Surrogate-model predictions

Task: estimate the estimated hybrid DFT (HSE06) result for a nitrogen–sodium defect pair (N_O–Na_In) in cubic In2O3.
Answer: binding energy (energy cost of separating the pair) for (N_O-Na_In)• from N_O••• + Na_In′′ 3.39 eV

Task: estimate the ML-hybrid DFT (HSE06) result for interstitial Mn next to interstitial Na in alpha-Al2O3 (R-3c).
Answer: binding energy (energy cost of separating the pair) for (Mn_i-Na_i)× from Mn_i′ + Na_i• 1.08 eV

Q: What does ML-hybrid DFT (HSE06) give for a niobium–copper defect pair (Nb_Hf–Cu_i) in monoclinic HfO2 (#14) (remark: shallow levels aren't counted)?
A: The ε(3+/2+) − Ev is 2.08 eV.

Task: estimate the ML-estimated hybrid DFT (HSE06) result for diffusion of the Ni_Al-Va_Al complex in zinc-blende AlAs (#216) (-2 charge state).
Answer: migration barrier 1.96 eV

Q: What does ML-hybrid DFT (HSE06) give for a chlorine–vacancy defect pair (Cl_N–Va_B) in BN (#216)?
A: The binding energy (energy cost of separating the pair) for Fermi level in the middle of the gap is 5.61 eV.

Task: estimate the estimated hybrid DFT (HSE06) result for a carbon–hydrogen defect pair (C_i–H_i) in CuAu-I ordered InGaAs2 (alloy in an ordered configuration).
Answer: binding energy (energy cost of separating the pair) for Fermi level at the conduction band minimum 1.04 eV

Task: estimate the surrogate hybrid DFT (HSE06) result for a germanium–zinc defect pair (Ge_Ga–Zn_Ga) in hexagonal GaN.
Answer: binding energy (energy cost of separating the pair) for (Ge_Ga-Zn_Ga)× from Ge_Ga• + Zn_Ga′ 0.52 eV

Q: What does estimated hybrid DFT (HSE06) give for Li on Zr's site next to Ta on Zr's site in monoclinic ZrO2 (P21/c) (remark: shallow levels aren't counted)?
A: The ε(2-/3-) − Ev is 5.18 eV.

Q: What does ML-estimated hybrid DFT (HSE06) give for In on Al's site next to interstitial N in wurtzite AlN (P63mc)?
A: The binding energy (energy cost of separating the pair) for Fermi level in the middle of the gap is -0.08 eV.

Q: What does surrogate hybrid DFT (HSE06) give for a beryllium–chlorine defect pair (Be_Ga–Cl_i) in cubic GaSb?
A: The binding energy (energy cost of separating the pair) for neutral defects is 0.92 eV.

Q: What does ML-estimated hybrid DFT (HSE06) give for B on Si's site next to Ni on C's site in 4H-SiC (P63mc)?
A: The binding energy (energy cost of separating the pair) for Fermi level at the conduction band minimum is 0.05 eV.

Q: What does surrogate hybrid DFT (HSE06) give for a carbon–lithium defect pair (C_i–Li_i) in Si-I?
A: The binding energy (energy cost of separating the pair) for (C_i-Li_i)× from C_i′ + Li_i• is 1.21 eV.

Task: estimate the ML-estimated hybrid DFT (HSE06) result for Ga on Sn's site next to interstitial Cl in rutile SnO2 (P42/mnm) (remark: shallow levels aren't counted).
Answer: ε(1+/0) − Ev 0.87 eV

Task: estimate the surrogate hybrid DFT (HSE06) result for a lanthanum–magnesium defect pair (La_Ge–Mg_Ge) in argutite (GeO2) (remark: shallow levels aren't counted).
Answer: ε(2-/3-) − Ev 2.17 eV

Q: What does surrogate hybrid DFT (HSE06) give for a barium–manganese defect pair (Ba_Hf–Mn_Si) in HfSiO4 (#141)?
A: The binding energy (energy cost of separating the pair) for (Ba_Hf-Mn_Si)′′′ from Ba_Hf′′ + Mn_Si′ is -0.25 eV.

Q: What does ML-estimated hybrid DFT (HSE06) give for a carbon–chromium defect pair (C_Si–Cr_i) in α-quartz SiO2 (#154) (remark: shallow levels aren't counted)?
A: The Ec − ε(1-/2-) is 0.49 eV.